Surrogate-model predictions

Q: What does ML-predicted HSE06 give for Hf on Al's site next to S on O's site in α-Al2O3 (remark: shallow levels aren't counted)?
A: The transition level above valence band (+3/+2) is 1.28 eV.